Surrogate-model predictions

Au(001) on TiAl-ended Ti3AlC(001) (antiperovskite structure) | ML-predicted r2SCAN+rVV10 (remark: this method has passed no lab check, and failed one on pairs that react) | interface separation energy: 3.18 J m-2
Fd-3m LuRh2(100) on Fm-3m AgBr(100) | ML-predicted r2SCAN+rVV10 (remark: this method failed a lab check: work of separation) | work of separation per unit area: 2.01 J m-2
Ba3As2O8(0001) [R-3m] with a MoO2(010) [P21/c] overlayer | ML-predicted r2SCAN+rVV10 (remark: this method failed a lab check: work of separation) | work of separation per unit area: 0.55 J m-2
Li(110) on an Y-ended aluminium diboride-structured YB2(0001) substrate | ML-predicted r2SCAN+rVV10 (remark: this method has passed no lab check, and failed one on pairs that react) | interface separation energy: 1.4 J m-2
Fd-3m TiW(100) [bcc (100)] on I4/mmm SrO2(001) | ML-predicted r2SCAN+rVV10 (remark: this method failed a lab check: work of separation) | work of separation per unit area: 6.78 J m-2
La(111) on a lithium niobate-structured LiTaO3(10−10) substrate | ML-predicted r2SCAN+rVV10 (remark: this method failed a lab check: a work of adhesion's change between two substrates) | interface separation energy: 1.68 J m-2
MgGeP2(001) [I-42d] with a GeTe(110) [Fm-3m] overlayer | ML-predicted r2SCAN+rVV10 | work of separation per unit area: 0.86 J m-2
NbC(100) [Fm-3m] with a Ti2InN(0001) [P63/mmc] overlayer | ML-predicted r2SCAN+rVV10 | work of separation per unit area: 4.05 J m-2